Surrogate-model predictions

I-4 Ti3Ge(110) on Fm-3m LaMg3(110) by surrogate r2SCAN+rVV10 -> separation work 2.18 J/m^2
Os(10-11)/rhombohedral MoS2(0001) by surrogate r2SCAN+rVV10 (remark: this method failed a lab check: work of separation) -> separation work 1.41 J/m^2
MnPt(101)/Nb2AlC(0001) by surrogate r2SCAN+rVV10 -> separation work 4.4 J/m^2
ScNiSb(110)/hexagonal MoTe2(0001) by surrogate r2SCAN+rVV10 -> separation work 0.72 J/m^2